Cs3AgF6 (space group I4/mmm, #139) / ML-r2SCAN shifted to the HSE06 gap / theoretical maximum power conversion efficiency of a 0.5 μm thick solar cell from direct absorption: 5.6 %
ThICl3 (space group C2/m, #12) / ML-r2SCAN+rVV10 shifted to the HSE06 gap / theoretical maximum power conversion efficiency of a 0.5 μm thick solar cell from direct absorption: 0.0 %
Mg2CeThN4 (space group P2/m, #10) / ML-r2SCAN shifted to the HSE06 gap / theoretical maximum power conversion efficiency of a 0.5 μm thick solar cell from direct absorption: 9.9 %
NaTeF5 (space group Pnma, #62) / ML-r2SCAN shifted to the HSE06 gap / theoretical maximum power conversion efficiency of a 0.5 μm thick solar cell from direct absorption: 0.0 %
SrAl4S7 (space group Pmn21, #31) / ML-r2SCAN shifted to the HSE06 gap / theoretical maximum power conversion efficiency of a 0.5 μm thick solar cell from direct absorption: 0.0 %
Ga2S3 (space group P21/c) / ML-r2SCAN+rVV10 shifted to the HSE06 gap / theoretical maximum power conversion efficiency of a 0.5 μm thick solar cell from direct absorption: 1.1 %
Rb2ZrBi2 (space group P213, #198) / ML-r2SCAN+rVV10 shifted to the HSE06 gap / theoretical maximum power conversion efficiency of a 0.5 μm thick solar cell from direct absorption: 28.5 %
MgIn2Cl6 (space group R3, #146) / ML-r2SCAN+rVV10 shifted to the HSE06 gap / theoretical maximum power conversion efficiency of a 0.5 μm thick solar cell from direct absorption: 0.9 %
Pa(OH)5·H2O (space group Cm) / ML-r2SCAN shifted to the HSE06 gap / theoretical maximum power conversion efficiency of a 0.5 μm thick solar cell from direct absorption: 0.0 %
AgBiMo2O8 (space group I-4, #82) / ML-r2SCAN shifted to the HSE06 gap with spin–orbit coupling / theoretical maximum power conversion efficiency of a 0.5 μm thick solar cell from direct absorption: 3.5 %
Mg4H5As (space group Pnma) / ML-r2SCAN+rVV10 shifted to the HSE06 gap / theoretical maximum power conversion efficiency of a 0.5 μm thick solar cell from direct absorption: 1.1 %
SrCaSbAt (space group R-3m, #166) / ML-r2SCAN+rVV10 shifted to the HSE06 gap / theoretical maximum power conversion efficiency of a 0.5 μm thick solar cell from direct absorption: 11.0 %
C30H22Co2F4O10 (space group P-1) / ML-r2SCAN+rVV10 shifted to the HSE06 gap / theoretical maximum power conversion efficiency of a 0.5 μm thick solar cell from direct absorption: 0.8 %
TlLi2S3 (space group P-3m1) / ML-r2SCAN shifted to the HSE06 gap / theoretical maximum power conversion efficiency of a 0.5 μm thick solar cell from direct absorption: 19.1 %
Rb3AcTa2O8 (space group P-3m1, #164) / ML-r2SCAN shifted to the HSE06 gap / theoretical maximum power conversion efficiency of a 0.5 μm thick solar cell from direct absorption: 0.1 %
verneite (Na2Ca3Al2F14) / ML-r2SCAN shifted to the HSE06 gap / theoretical maximum power conversion efficiency of a 0.5 μm thick solar cell from direct absorption: 0.0 %